Output of a DFT surrogate for real and hypothetical materials (not first-principles results)

Crystal & Symmetry & Theory & Result \\
\hline
CuZn/Cd2SeTe(001) Schottky junction & - & ML-DFT-r2SCAN & interfacial energy 0.83 J/m2 \\
TlTe2O6 & Fd-3m & ML-DFT-r2SCAN & heat of formation -1.00 eV/atom \\